Approximate values from a learned model for possibly hypothetical materials (not calculations):

| Compound | Space group | Case | Method | Isotopically pure lattice thermal conductivity [W/m·K] |
|---|---|---|---|---|
| Mg₄CaO₅ | R3̄m | at 300 K | ML-DFT-r2SCAN | 15.9 |